Surrogate-model predictions

{"formula": "Ibam Ti₆Ge₅ (011) on I4₁md niobium phosphide (101)", "xc": "ML-r2SCAN+rVV10", "work of separation [J/m2]": 3.55}
{"formula": "C2/c V2Se9(110) on Fm-3m LiCl(100)", "xc": "ML-r2SCAN+rVV10", "work of separation [J/m2]": 0.22}
{"formula": "P63/mmc YSF(0001) on P-3m1 La2O3(01-11)", "xc": "ML-r2SCAN+rVV10", "work of separation [J/m2]": 1.4}
{"formula": "R-3m PtCoO₂ (01-12) on Pnma hafnium monosilicide (001)", "xc": "ML-r2SCAN+rVV10", "work of separation [J/m2]": 2.63}
{"formula": "P63/mmc Al5C3N(0001) on C2/c Ta2O5(100)", "xc": "ML-r2SCAN+rVV10", "work of separation [J/m2]": 1.15}
{"formula": "P4/mmm NbIr(110) on Pbca PdS2(001)", "xc": "ML-r2SCAN+rVV10", "remark": "this method failed a lab check: work of separation", "work of separation [J/m2]": 2.57}
{"formula": "R-3m barium hexafluorogermanate (11-20) on I-42d silica (101)", "xc": "ML-r2SCAN+rVV10", "work of separation [J/m2]": 0.99}
{"formula": "P4₁32 Ta₃Al₂C (110) on Fm-3m copper (110)", "xc": "ML-r2SCAN+rVV10", "work of separation [J/m2]": 3.97}